Machine-learning estimates, not calculations

{"compound": "YbPd(110) on top of RbErO2(0001)", "method": "surrogate r²SCAN+rVV10", "remark": "this method failed a lab check: work of separation", "work of separation [J m-2]": 0.3}